Estimated by a model fitted to DFT

- monoclinic HfO2, Be on Hf's site next to F on O's site: ML-predicted HSE06 energy released by the reaction Be_Hf(0) + F_O(+1) → Be_Hf–F_O(+1) 0.64 eV
- wurtzite GaN, tantalum on the gallium site beside a Ge_Ga substitution: estimated HSE06 binding energy (positive if they attract) (Fermi level at the conduction band's bottom) 0.08 eV